# Approximate values from a learned model for materials that may not exist

melt-quenched amorphous W45Si45H10 (mass density 2.418 g cm⁻³)
functional: ML-r2SCAN+rVV10
remark: a learned potential made the glass
ΔE_f: 0.29 eV/atom

hexagonal Ag in #194, dilute Ge impurity
functional: ML-r2SCAN
impurity solution energy relative to its pure element: 0.40 eV

tetragonal RbLi2AsS4 in #121
functional: ML-HSE06
estimated bandgap energy: 3.02 eV

tetragonal Cr2NiRh5 in #139
functional: ML-r2SCAN
estimated bandgap energy: 0.00 eV